Neural-network predictions (not simulated directly)

When Na4AlSnBi2Te2 (C2/m) is calculated with ML-r²SCAN, the isotropic average of the lattice thermal conductivity tensor at room temperature without isotopic disorder (phonon Boltzmann equation, r2SCAN meta-GGA) is 0.7 W/m-K.

When monoclinic CsUTaO₆ (P2₁/c) (at a temperature of 300 K) is calculated with ML-r²SCAN, the isotope-pure lattice thermal conductivity (LTC) is 1.0 W/m-K.

We ran ML-r²SCAN on monoclinic NiCr₂Si₂O₈ (P2₁/c) (at a temperature of 300 K) and found that its isotope-pure lattice thermal conductivity (LTC) is 17 W/m-K.

We ran ML-r²SCAN on monoclinic H₂ZnSnSeS₃ (Cm) (at a temperature of 300 K) and found that its isotope-pure lattice thermal conductivity (LTC) is 5 W/m-K.

When orthorhombic MgFe₄O₅ (C222₁) (at a temperature of 300 K) is calculated with ML-r2SCAN+U, the isotope-pure lattice thermal conductivity (LTC) is 9 W/m-K.

We ran ML-r2SCAN+rVV10 on ZnHgAs2Se5 (Pmn21) (at 300 K) and found that its isotope-pure lattice thermal conductivity (LTC) is 0.6 W/m-K.

We ran ML-r²SCAN on trigonal K₂FeC₂ (P-3m1) and found that its isotropic average of the lattice thermal conductivity tensor at room temperature without isotopic disorder (phonon Boltzmann equation, r2SCAN meta-GGA) is 9 W/m-K.

We ran ML-r2SCAN+rVV10 on monoclinic CsIn₅S₈ (C2/m) and found that its isotropic average of the lattice thermal conductivity tensor at room temperature without isotopic disorder (phonon Boltzmann equation, r2SCAN meta-GGA) is 0.8 W/m-K.

When rhombohedral Sr₄SSe₃ (R3m) (temperature: 300) is calculated with ML-r²SCAN, the isotropic average of the lattice thermal conductivity tensor at room temperature without isotopic disorder (phonon Boltzmann equation, r2SCAN meta-GGA) is 5 W/m-K.

We ran ML-r²SCAN on monoclinic NaTmMgWO₆ (P2₁) (at a temperature of 300 K) and found that its isotope-pure lattice thermal conductivity (LTC) is 4 W/m-K.

We ran ML-r2SCAN+rVV10 on monoclinic MgSnS₃ (P2₁/m) (at a temperature of 300 K) and found that its isotope-pure lattice thermal conductivity (LTC) is 4 W/m-K.

When Ti3MoW4S32 (P-1) (temperature: 300) is calculated with ML-r2SCAN+rVV10, the isotropic average of the lattice thermal conductivity tensor at room temperature without isotopic disorder (phonon Boltzmann equation, r2SCAN meta-GGA) is 2.2 W/m-K.